Output of a DFT surrogate for real and hypothetical materials.

compound; symmetry; system; method; remark; result
rhombohedral Sc₆Sb₄AsSe₄S₃; R3m; -; ML-r2SCAN meta-GGA; -; estimated band gap 0.00 eV
tetragonal AgBe₂AlTe₄; I4̄2m; substitutional fluorine impurity at the tellurium site (F_Te); ML-HSE06 hybrid DFT; further charges may be stable; transition level above valence band (0/-1) 1.07 eV
triclinic Mn₁₅Co₉PbO₅₂; P1; -; ML-r²SCAN+U+rVV10; -; formation energy -1.36 eV per atom
non-crystalline Si₁₅.₅Pb₁₀.₂Ta₉.₅O₆₄.₉; -; -; ML-r2SCAN meta-GGA; a learned potential made the glass; static dielectric constant 11.6